Machine-learning estimates for possibly hypothetical materials (not first-principles results).

When CuPtPO$_6$ (P2/c) is calculated with ML-r2SCAN, the volume is 10 Å^3/atom.

We ran ML-r2SCAN+rVV10 on Si$_{11}$H$_{11}$IF$_2$O$_2$ (P2$_1$) and found that its volume is 16 Å^3/atom.

When Ni$_2$GaAl$_4$ (R$\bar{3}$m) is calculated with ML-r2SCAN, the volume is 15 Å^3/atom.

We ran ML-r2SCAN on AgBiO2 (C2/c) and found that its volume is 18 Å^3/atom.

We ran ML-r2SCAN on Hf$_2$Ge$_3$Si (Amm2) and found that its volume is 17 Å^3/atom.

We ran ML-HSE06 on Ca$_3$La$_{12}$Co$_2$O$_{29}$ (P4/n) and found that its volume is 14 Å^3/atom.

We ran ML-r2SCAN on Sr$_2$LaNi$_4$Al$_2$ (C2/m) and found that its volume is 21 Å^3/atom.

We ran ML-HSE06 on Tb$_3$AuO$_6$ (P$\bar{1}$) and found that its volume is 14 Å^3/atom.

We ran ML-r2SCAN+rVV10 on Sr12As5P2 (C2/m) and found that its volume is 37 Å^3/atom.

We ran ML-r2SCAN+rVV10 on KNd2LiS4 (Cmcm) and found that its volume is 25 Å^3/atom.

When HfMnIn2SiNi7 (Pm) is calculated with ML-r2SCAN, the volume is 13 Å^3/atom.

We ran ML-r2SCAN+rVV10 on PuNBr (R$\bar{3}$m) and found that its volume is 21 Å^3/atom.

We ran ML-r2SCAN+rVV10 on Bi$_2$O$_2$ICl (P4mm) and found that its volume is 21 Å^3/atom.

We ran ML-r2SCAN on In$_2$GeCl$_2$ (P$\bar{3}$m1) and found that its volume is 30 Å^3/atom.

We ran ML-r2SCAN on ZnMn$_6$Ge$_6$ (P6/mmm) and found that its volume is 14 Å^3/atom.

When Na$_3$Tl$_3$SnI$_8$ (C2/m) is calculated with ML-r2SCAN+rVV10, the volume is 39 Å^3/atom.